Estimated by a model fitted to DFT

Formula & Functional & Remark & Work of separation [J/m²] \\
\hline
cubic Co2MnGe(100) deposited on hexagonal YSF(10-10) & ML-estimated r2SCAN+rVV10 & this method failed a lab check: work of separation & 1.18 \\
cubic LiZn(111) deposited on HfO2(010) [Pbca] & ML-estimated r2SCAN+rVV10 & this method failed a lab check: work of separation & 1.31 \\
tetragonal RuO2(100) deposited on hexagonal Pt2Ge(11-21) & ML-estimated r2SCAN+rVV10 & - & 1.55 \\
P6/mmm ThNi2(0001) on Fd-3m LaRu2(111) & ML-estimated r2SCAN+rVV10 & - & 3.26 \\
tetragonal Zr3Ge(100) deposited on cubic PaIr3(100) & ML-estimated r2SCAN+rVV10 & - & 5.19 \\
hexagonal Ti3Al(10-10) deposited on tetragonal TiGa3(101) & ML-estimated r2SCAN+rVV10 & - & 3.78 \\
P63/mmc Mo2GaC(10-12) on P-3m1 SnS2(0001) & ML-estimated r2SCAN+rVV10 & this method failed a lab check: work of separation & 1.42 \\
orthorhombic GdAlO3(100) deposited on cubic C(110) & ML-estimated r2SCAN+rVV10 & - & 1.68 \\
Au(001) bonded to Mo-terminated MoB2(0001) & ML-estimated r2SCAN+rVV10 & this method has passed no lab check, and failed one on pairs that react & 3.85 \\
tetragonal CuAlS2(101) deposited on tetragonal ZnGeP2(101) & ML-estimated r2SCAN+rVV10 & - & 1.34 \\
tetragonal CuAu(001) deposited on hexagonal YCo5(10-10) & ML-estimated r2SCAN+rVV10 & - & 3.77 \\
Ca(111) bonded to OsO2(110) & ML-estimated r2SCAN+rVV10 & this method has passed no lab check, and failed one on pairs that react & 3.81 \\